Surrogate-model predictions

lead selenide (100)/barium aluminate (0001) stack / ML-r²SCAN+rVV10 / work of separation 1.03 J/m²
strontium cyanamide (01-12)/ScPdSb (110) stack / ML-r²SCAN+rVV10 / work of separation 1.02 J/m²
Co2FeAl (111)/zirconium carbide (100) stack / ML-r²SCAN+rVV10 / work of separation 3.49 J/m²
Fm-3m TaN(100) on Fm-3m HgPo(110) / ML-r²SCAN+rVV10 / work of separation 1.59 J/m²
PrHg (110)/LiC (101) stack / ML-r²SCAN+rVV10 (remark: this method failed a lab check: work of separation) / work of separation 0.86 J/m²
Pnma Pt2Ge3(100) on I41/amd Sn(110) / ML-r²SCAN+rVV10 / work of separation 2.1 J/m²
R-3m PdCoO2(0001) on P63mc ZnO(10-10) / ML-r²SCAN+rVV10 (remark: this method failed a lab check: work of separation) / work of separation 2.38 J/m²
Nb5Te4 (110)/thorium mononitride (100) stack / ML-r²SCAN+rVV10 / work of separation 1.35 J/m²
K(110) on Ta-ended Ta2B(001) (CuAl2 structure) / ML-r²SCAN+rVV10 (remark: this method has passed no lab check, and failed one on pairs that react) / work of separation 1.14 J/m²
Ca-ended orthorhombic perovskite-structured calcium titanate (010)/tungsten (110) interface / ML-r²SCAN+rVV10 (remark: this method failed a lab check: a work of adhesion's change between two substrates) / work of separation 1.47 J/m²
CrB-structured tantalum monoboride (111)/aluminum (001) interface / ML-r²SCAN+rVV10 (remark: this method has passed no lab check, and failed one on pairs that react) / work of separation 3.45 J/m²
ruthenium (10-10)/nickel monoaluminide (110) stack / ML-r²SCAN+rVV10 / work of separation 4.27 J/m²